1. hexagonal K2GeSi3O9 (space group P6_3/m, #176), calculated at 300 K: ML-DFT-r2SCAN frequency below which heat is carried (50%) 68.2 cm-1
2. rhombohedral Ag3BiMg2O6 (space group R-3c, #167), calculated at 300 K: ML-DFT-r2SCAN frequency below which heat is carried (50%) 55.5 cm-1
3. monoclinic Eu3(BO3)2 (space group C2/c, #15), calculated at 300 K: ML-DFT-r2SCAN frequency below which heat is carried (50%) 43.9 cm-1
4. Ba3Mg2CoSiSn2S12 (space group Cm), at 300 K: ML-r2SCAN+rVV10 frequency below which heat is carried (50%) 30.8 cm-1
5. orthorhombic KBaSbO4 (space group Pnma, #62), calculated at 300 K: ML-r2SCAN+U frequency below which heat is carried (50%) 41.0 cm-1
6. triclinic Ca6NbV3O16 (space group P1, #1), calculated at 300 K: ML-DFT-r2SCAN frequency below which heat is carried (50%) 58.7 cm-1
7. trigonal SrPdMoO6 (space group P312, #149), calculated at 300 K: ML-DFT-r2SCAN frequency below which heat is carried (50%) 62.6 cm-1
8. monoclinic C2H3KS3 (space group P2_1/c, #14), calculated at 300 K: ML-r2SCAN+rVV10 frequency below which heat is carried (50%) 34.4 cm-1
9. tetragonal Ta2FeNiSn2 (space group I-42d, #122), calculated at 300 K: ML-DFT-r2SCAN frequency below which heat is carried (50%) 66.4 cm-1
10. orthorhombic CaY2Sc2ZnO8 (space group Pnma, #62), calculated at 300 K: ML-DFT-r2SCAN frequency below which heat is carried (50%) 59.7 cm-1
11. rhombohedral InSiS (space group R-3m, #166), calculated at 300 K: ML-r2SCAN+rVV10 frequency below which heat is carried (50%) 60.8 cm-1
12. Sr7H12Br2 (space group P-6), at 300 K: ML-DFT-r2SCAN frequency below which heat is carried (50%) 63.0 cm-1
13. monoclinic In2AlCrSe6 (space group C2/c, #15), calculated at 300 K: ML-DFT-r2SCAN frequency below which heat is carried (50%) 27.8 cm-1
14. rhombohedral Ba8Sr4S3Br18 (space group R3, #146), calculated at 300 K: ML-r2SCAN+rVV10 frequency below which heat is carried (50%) 21.8 cm-1
15. orthorhombic Mg6Sn2Ge (space group Immm, #71), calculated at 300 K: ML-DFT-r2SCAN frequency below which heat is carried (50%) 55.9 cm-1
16. Rb2ZrAs2Se6 (space group P-3), at 300 K: ML-r2SCAN+rVV10 frequency below which heat is carried (50%) 31.8 cm-1
17. NaTa3B2O11 (space group Pmn21), at 300 K: ML-DFT-r2SCAN frequency below which heat is carried (50%) 65.1 cm-1
18. Rb4CdHgC4O12 (space group Cmcm), at 300 K: ML-DFT-r2SCAN frequency below which heat is carried (50%) 32.7 cm-1
19. monoclinic Ge(SO4)2 (space group C2/c, #15), calculated at 300 K: ML-r2SCAN+rVV10 frequency below which heat is carried (50%) 59.6 cm-1
20. monoclinic Ag3TaS4 (space group P2, #3), calculated at 300 K: ML-r2SCAN+rVV10 frequency below which heat is carried (50%) 18.2 cm-1
21. tetragonal SrSeO4 (space group I4_1/a, #88), calculated at 300 K: ML-DFT-r2SCAN frequency below which heat is carried (50%) 62.0 cm-1
22. Al2Ga6P4C3 (space group R-3m), at 300 K: ML-DFT-r2SCAN frequency below which heat is carried (50%) 70.3 cm-1
23. rhombohedral CsPrO2 (space group R-3m, #166), calculated at 300 K: ML-r2SCAN+rVV10 frequency below which heat is carried (50%) 75.0 cm-1
24. monoclinic V3OF5 (space group C2/m, #12), calculated at 300 K: ML-r2SCAN+U frequency below which heat is carried (50%) 85.6 cm-1
25. orthorhombic LiBaBiS3 (space group Pnma, #62), calculated at 300 K: ML-r2SCAN+rVV10 frequency below which heat is carried (50%) 36.2 cm-1
26. tetragonal CaSnPF (space group P4/nmm, #129), calculated at 300 K: ML-DFT-r2SCAN frequency below which heat is carried (50%) 70.1 cm-1
27. tetragonal Cs2RbH3 (space group I4/mmm, #139), calculated at 300 K: ML-DFT-r2SCAN frequency below which heat is carried (50%) 31.4 cm-1
28. Cu2InAlS4 (space group I-42m), at 300 K: ML-r2SCAN+rVV10 frequency below which heat is carried (50%) 34.5 cm-1
29. monoclinic C7H5ClO3 (space group P2_1/c, #14), calculated at 300 K: ML-DFT-r2SCAN frequency below which heat is carried (50%) 49.2 cm-1
30. TiGeVO6 (space group P42nm), at 300 K: ML-r2SCAN+U+rVV10 frequency below which heat is carried (50%) 101 cm-1
31. monoclinic InBrCl2 (space group C2/m, #12), calculated at 300 K: ML-DFT-r2SCAN frequency below which heat is carried (50%) 35.4 cm-1
32. Nd6NpO12 (space group R-3), at 300 K: ML-r2SCAN+U frequency below which heat is carried (50%) 49.3 cm-1